Estimated by a model fitted to DFT

γ′-Cu₃Al(100)/cubic Ca(111)
functional: ML-predicted r2SCAN+rVV10
work of separation: 2.12 J m-2

P63/mmc TaS2(0001) on P63/m Nb3S4(11-20)
functional: ML-predicted r2SCAN+rVV10
work of separation: 0.52 J m-2

trigonal Sc₂C(0001)/cubic MgPd(111)
functional: ML-predicted r2SCAN+rVV10
work of separation: 2.9 J m-2

monoclinic LuTaO₄(010)/hexagonal BeO(101̄0)
functional: ML-predicted r2SCAN+rVV10
work of separation: 0.63 J m-2